# Surrogate-model predictions for real and hypothetical materials (not first-principles results)

Formula; Space group; Case; Theory; Remark; Transition level above valence band (+1/0) [eV]
BC2N; Pmm2; B vacancy; ML-r2SCAN with HSE06 band edges; further charges may be stable; 0.43
Bi2O2(SO3); Aem2, no. 39; Bi-site Te; ML-HSE06; further charges may be stable; 2.95
Ga2O3 (gallium oxide); C2/m, no. 12; Ga-site Mg; ML-r2SCAN; further charges may be stable; 0.44
TiPbO4; P21, no. 4; O-site Cl; ML-r2SCAN with HSE06 band edges; further charges may be stable; 2.41
Mg2HgCdSe4; I-42m, no. 121; Cd-site Li; ML-r2SCAN+rVV10 with HSE06 band edges; further charges may be stable; 0.26
Hf2TiSe6; C2/m, no. 12; Hf-site Cr; ML-r2SCAN+rVV10 with HSE06 band edges; further charges may be stable; 0.01
K2MgH4; I4/mmm; interstitial K; ML-r2SCAN with HSE06 band edges; further charges may be stable; 4.24
CdV2O6; C2/m; Mo on V's site; ML-HSE06; further charges may be stable; 2.80
SnSe; Pnma; Cl on Se's site; ML-HSE06; further charges may be stable; 0.99
Al3Bi5Te5O25; Cm; Br on O's site; ML-r2SCAN with HSE06 band edges; further charges may be stable; 2.49
MgTiO3 (magnesium titanate); P-1, no. 2; O-site N; ML-HSE06; further charges may be stable; 1.84
AsTeS2; P1, no. 1; native S interstitial; ML-r2SCAN with HSE06 band edges; further charges may be stable; 0.26
YScO3 (yttrium scandate); Pnma, no. 62; O-site Cl; ML-HSE06; further charges may be stable; 5.59
La2Zr2O7 (lanthanum zirconate); C2/m, no. 12; missing O atom; ML-r2SCAN with HSE06 band edges; further charges may be stable; 4.16
NiWO4 (nickel tungstate); Imm2, no. 44; W-on-Ni antisite defect; ML-HSE06; further charges may be stable; 3.44
ScAlCO; P63mc, no. 186; C-site Y; ML-HSE06; further charges may be stable; 1.47